Formula & Symmetry & Theory & ε$_2$ at 1.5 eV excluding the intraband (Drude) term \\
\hline
TiMn$_2$Ga$_4$ & #139 & ML-r2SCAN & 22.3 \\
ordered Y$_2$Sc$_3$Ta$_{7.5}$Nb$_{7.5}$ & #57 & ML-r2SCAN & 25.5 \\
CaFeBi$_2$ & #63 & ML-r2SCAN+rVV10 & 20.4 \\
GaPd5O8 & F-43m & ML-r2SCAN & 7.8 \\
Y5Ni2As & R-3 & ML-r2SCAN & 21.0 \\
Na$_2$Be$_4$Pd$_3$Pt$_3$ & #123 & ML-r2SCAN & 19.8 \\
MgTi$_4$Mn$_2$Be$_3$Cu & #8 & ML-r2SCAN & 29.1 \\
SrZrCu$_4$Al$_2$ & #187 & ML-r2SCAN & 17.9 \\
Ba$_2$GaGe$_7$ & #115 & ML-r2SCAN & 21.0 \\
Mg$_2$Ir$_6$B & #225 & ML-r2SCAN & 30.6 \\
PdZr2Pt2 & Im-3m & ML-r2SCAN & 18.6 \\
ordered Zr$_{1.5}$Ti$_{0.5}$BiSb$_4$Au$_2$ & #189 & ML-r2SCAN & 31.3 \\